formula  symmetry  case  theory  remark  result
CsAs2Se3  Pnma  -  ML-HSE06 hybrid DFT  -  predicted E_g 2.06 eV
amorphous Si63N30C7 at 1.914 g/cm³  -  -  ML-r2SCAN+rVV10  a learned potential made the glass  elastic modulus 90 GPa
cubic ruthenium diselenide  -  (100) slab  ML-r2SCAN meta-GGA  -  valence band maximum below the vacuum level 5.14 eV
amorphous Ti47Nb21Pb17La15 oxide  -  -  ML-r2SCAN+rVV10  a learned potential made the glass  material density 5.42 g/cm³
V6GaFe7Pt6  I-4m2  -  ML-r2SCAN meta-GGA  -  plasma energy 2.93 eV
CdNiPt3O8  P-1  -  ML-r2SCAN+U and HSE06  -  high-frequency dielectric constant 5.73
Ti5Au8In3  Pm-3m  -  ML-r2SCAN meta-GGA  -  bulk modulus B_0 137 GPa
Ni4B3–c-BN(001) interface  -  -  ML-r2SCAN with HSE06 band edges  this method failed a lab check  n-SBH 3.11 eV
VWAl  C2/m  -  ML-r2SCAN meta-GGA  -  E_f -0.16 eV atom⁻¹
Ba2InO3Cl  P4/nmm  -  ML-HSE06 hybrid DFT  -  predicted E_g 3.49 eV
SnGeSe3  C2/m  -  ML-rev-vdW-DF2  -  predicted E_g 0.05 eV
defect pyrochlore RbFe2F6  -  -  ML-r2SCAN+U, with HSE06's ε∞  -  low-frequency dielectric constant 8.2
WO3  P-1  Mo on W's site, in the growth that favours it most  ML-r2SCAN with HSE06 band edges  further charges may be stable  energy of defect formation with the Fermi level at the gap centre -0.17 eV
Sr2LaCrO6  C2/m  -  ML-r2SCAN+U  -  hole mass 4.0 m₀
LaH2–In2AsP(001) interface  -  -  ML-r2SCAN with HSE06 band edges  this method failed a lab check  n-SBH -0.39 eV
cubic Cu(111) on top of tetragonal NiSi3P4(100)  -  -  ML-r2SCAN+rVV10  this method failed a lab check  W_sep 2.14 J/m2
Ba3Zn2O5  P21/c  -  ML-r2SCAN meta-GGA  -  predicted E_g 2.75 eV
Ga2GeTe  I-42d  -  ML-HSE06 with spin-orbit coupling where it matters, averaged at 300 K, over all directions  -  average hole effective mass (HSE06) 0.320 m₀
tetragonal AlGaAs2(112) [zincblende (110)]/HfO2(011) [Pbca], lattice match 3  -  -  ML-r2SCAN+rVV10 with HSE06 band edges  -  E_v(AlGaAs2) - E_v(HfO2) 3.60 eV
InTi2GeTe2  P-4m2  -  ML-r2SCAN+rVV10  -  modulus of rigidity (G) 49.1 GPa
Cs2AgVTeS3  Cc  (20-1) slab  ML-r2SCAN+rVV10  -  surface formation energy 0.24 J/m2
Sc2InSn  P4/mmm  -  ML-r2SCAN meta-GGA  -  plasma energy 4.35 eV
Nb3TcAg2  P-3m1  -  ML-r2SCAN meta-GGA  -  modulus of rigidity (G) 47.6 GPa
La3SnPb  Cmmm  (131) slab  ML-r2SCAN meta-GGA  -  electron work function 3.16 eV
Cs2Zn27NiP6Se34  R-3  -  ML-r2SCAN meta-GGA  -  average linear thermal expansivity at T = 300 K 10.9 ppm/K
amorphous Co92Ti5Y3  -  -  ML-r2SCAN meta-GGA  a learned potential made the glass; the modulus is about 15% above a fully relaxed glass's  elastic modulus 148 GPa
tetragonal CdGeAs2(100)/tetragonal BaHBr(001)  -  -  ML-r2SCAN+rVV10 with HSE06 band edges  -  E_v(CdGeAs2) - E_v(BaHBr) 1.65 eV
Y2SiPo  R-3m  -  ML-r2SCAN+rVV10  -  bulk modulus B_0 63 GPa
Ca2Y6MgIn20Ga10  I4/mmm  -  ML-r2SCAN meta-GGA  -  plasma energy 3.97 eV
YP  P63/mmc  -  ML-DFT (PBEsol)  -  bulk resistivity at room temperature 36.0 micro-ohm cm
monolayer HfS2 on Re(10-10)  -  -  ML-r2SCAN+rVV10  -  W_ad (unrelaxed) 2.18 J/m2
Ca2GePdO6  Cc  -  ML-r2SCANh  -  low-frequency dielectric constant 15.6